Estimated by a model fitted to DFT

Calculations on F_i diffusion in zinc blende aluminum arsenide (charge state +1) with estimated r2SCAN meta-GGA yield a migration barrier of 1.36 eV.

Calculations on Fe migration by the vacancy mechanism in SnO2 in P42/mnm (rutile, on Sn's site, paired with a vacancy of Sn, charge 0) with surrogate HSE06 hybrid DFT yield a migration barrier of 3.52 eV.

Calculations on Hf_i diffusion in zircon-type ZrSiO4 (charge state +4) with ML-r2SCAN meta-GGA yield a migration barrier of 1.18 eV.

With estimated r2SCAN meta-GGA, we obtain for I migration by the interstitial mechanism in Si in Fd-3m (diamond-cubic, charge +3) a migration barrier of 1.93 eV.